Estimated by a model fitted to DFT

With ML-predicted r2SCAN+rVV10, we obtain for MoS2 (0001) [P63/mmc] deposited on CuGaO2 (01-12) [R-3m] an ideal work of separation (W_sep) of 0.43 J/m2.
Calculations on TiSi2 (021) [Cmcm] deposited on BeS (110) [F-43m] with ML-predicted r2SCAN+rVV10 (remark: this method failed a lab check: work of separation) yield an ideal work of separation (W_sep) of 0.49 J/m2.